Properties predicted by machine learning for materials that may not exist.

Within ML-r2SCAN+rVV10 with HSE06 band edges, a hexagonal LaZn$_5$(0001)/hexagonal CuScO$_2$(11$\bar{2}$0) stack (remark: this method failed a lab check) is found to have an electron barrier of 1.55 eV.

a cubic Fe$_3$Si(111)/cubic MgAl$_2$O$_4$(111) stack was studied in ML-r2SCAN+rVV10 with HSE06 band edges (remark: this method failed a lab check), where its electron barrier equals 2.52 eV.

Within ML-r2SCAN+rVV10 with HSE06 band edges, a hexagonal HfB$_2$(10$\bar{1}$1)/hexagonal CdSe(11$\bar{2}$0) stack (remark: this method failed a lab check) is found to have an electron barrier of -0.28 eV.

a cubic PrMg$_2$(111)/rhombohedral BaSiF$_6$(11$\bar{2}$0) stack was studied in ML-r2SCAN+rVV10 with HSE06 band edges (remark: this method failed a lab check; 4f levels left out), where its electron barrier equals 2.54 eV.

an orthorhombic Cr$_3$C$_2$(101)/monoclinic GdTaO$_4$(010) stack was studied in ML-r2SCAN+rVV10 with HSE06 band edges (remark: this method failed a lab check; 4f levels left out), where its electron barrier equals 1.07 eV.

Within ML-r2SCAN+rVV10 with HSE06 band edges, Fm-3m TiC(100) on P-3m1 Ba3MgNb2O9(0001) (remark: this method failed a lab check) is found to have an electron barrier of 1.51 eV.

Within ML-r2SCAN+rVV10 with HSE06 band edges, Pm-3m RuAl(110) on I23 Bi12SiO20(110), fit 2 (remark: this method failed a lab check) is found to have an electron barrier of 1.35 eV.

Within ML-r2SCAN+rVV10 with HSE06 band edges, a tetragonal YSi$_2$(001)/cubic MgIn$_2$S$_4$(100) stack (remark: this method failed a lab check) is found to have an electron barrier of 0.37 eV.

Pm-3m RuAl(100) on R-3m CsICl2(11-20) was studied in ML-r2SCAN+rVV10 with HSE06 band edges (remark: this method failed a lab check), where its electron barrier equals 1.56 eV.

Within ML-r2SCAN+rVV10 with HSE06 band edges, an orthorhombic Cr$_3$C$_2$(101)/tetragonal BaHfN$_2$(001) stack (remark: this method failed a lab check) is found to have an electron barrier of 0.31 eV.

a monoclinic Nb$_2$Se$_3$(10$\bar{1}$)/hexagonal CdSe(10$\bar{1}$0) stack was studied in ML-r2SCAN+rVV10 with HSE06 band edges (remark: this method failed a lab check), where its electron barrier equals 0.34 eV.

a tetragonal CuAl$_2$(101)/orthorhombic SrN$_6$(001) stack, fit 4 was studied in ML-r2SCAN+rVV10 with HSE06 band edges (remark: this method failed a lab check), where its electron barrier equals 1.54 eV.